(111) Al2CoW3O surface [No. 227]; ML-RPBE; *CH3 adsorption energy ΔE from RPBE: 0.12 eV
BaBeO2 [Pnma], (001) surface; ML-RPBE; H adsorption energy (RPBE): 0.91 eV
(001) Bi35YIn36O surface [No. 8]; ML-RPBE; *OH adsorption energy ΔE from RPBE: -0.08 eV
Re3Ag2Mo6Pd2 [P-3m1], (11-22) surface; ML-r²SCAN; r2SCAN E_ad(H2O): -0.73 eV
(101) Zr5O2F5 surface [No. 12]; ML-RPBE; C adsorption energy (RPBE): 1.29 eV
(001) CuPd6Cr2 surface [No. 69]; an ML model of the study of adsorption in HSE06 (starting from r2SCAN's structures); HSE06-calculated hydrogen adsorption energy ΔE_H: -0.55 eV
(11-20) beryllium telluride surface [No. 186]; ML-RPBE; N adsorption energy (RPBE): 1.32 eV
(010) AgPdY surface [No. 59]; ML-r²SCAN; ΔE_Cl* (r2SCAN): -2.64 eV
(11-20) GaIn3Nb4Y4 surface [No. 194]; an ML model of the study of adsorption in HSE06 (starting from r2SCAN's structures); HSE06-calculated oxygen adsorption energy ΔE_O: -3.11 eV
(001) V5Mn2Sc surface [No. 139]; ML-r²SCAN; ΔE_Cl* (r2SCAN): -2.96 eV
(001) SrTi8GeGa26AlO5 surface [No. 107]; ML-BEEF-vdW, on RPBE's structures; H adsorption energy (BEEF-vdW): -0.05 eV
LaRh4O8 [C2/m], (111) surface; an ML model of the study of adsorption in HSE06+D4 (starting from r2SCAN's structures); adsorption energy E_ads of CO calculated using HSE06 with the D4 dispersion correction: -2.52 eV
CaAg2Bi2 [P4/nmm], (112) surface; ML-r²SCAN; ΔE_O* (r2SCAN): 0.17 eV
(001) Mn6Te surface [No. 62]; ML-RPBE; *CH3 adsorption energy ΔE from RPBE: 0.54 eV
(001) GaInSn2O5 surface [No. 74]; an ML model of the study of adsorption in HSE06 (starting from r2SCAN's structures); HSE06-calculated hydrogen adsorption energy ΔE_H: 0.39 eV
(01-12) TaLiTeO6 surface [No. 146]; ML-RPBE; H adsorption energy (RPBE): -1.09 eV
(110) GaSr5Si2 surface [No. 140]; ML-RPBE; H adsorption energy (RPBE): -0.58 eV
(102) kuramite SnCu3S4 surface; ML-RPBE; S adsorption energy (RPBE): 0.66 eV
Cu2CdIn2S5 [Cm], (10-1) surface; an ML model of the study of adsorption in HSE06+D4 (starting from r2SCAN's structures); O* adsorption energy ΔE_ads (hybrid DFT, HSE06+D4): 2.26 eV
(100) AgPd2Sr5 surface [No. 140]; an ML model of the study of adsorption in HSE06 (starting from r2SCAN+rVV10's structures); HSE06-calculated sulfur adsorption energy ΔE_S: -3.00 eV
(110) Th3B12N2 surface [No. 139]; ML-RPBE; *H2O adsorption energy ΔE from RPBE: -0.70 eV
Sm2OSe2 [P21/c], (10-2) surface; ML-RPBE; H adsorption energy (RPBE): 1.04 eV
Ti4Co3Pd [R-3m], (10-17) surface; ML-r²SCAN; ΔE_H* (r2SCAN): -0.94 eV
(100) OsCa11P4 surface [No. 1]; ML-RPBE; N adsorption energy (RPBE): -1.12 eV
(001) Co3Zn2Ti surface [No. 123]; ML-r²SCAN; r2SCAN E_ad(H2O): -0.42 eV
Ni2Rh5 [I4/mmm], (001) surface; ML-r²SCAN; ΔE_H* (r2SCAN): -0.57 eV
IrZn [P-3m1], (0001) surface; ML-RPBE; O adsorption energy (RPBE): 0.68 eV
(11-20) Ni2InMg3 surface [No. 160]; ML-RPBE; O adsorption energy (RPBE): -1.17 eV
Co2MnGe [Fm-3m], (110) surface; ML-RPBE; S adsorption energy (RPBE): -2.22 eV
NaHfSe2 [P-3m1], (0001) surface; ML-RPBE; S adsorption energy (RPBE): -0.90 eV
(111) FeNi2Li surface [No. 123]; ML-RPBE; O adsorption energy (RPBE): -0.68 eV
(100) Bi2Pd3Sr surface [No. 83]; ML-RPBE; H adsorption energy (RPBE): 0.04 eV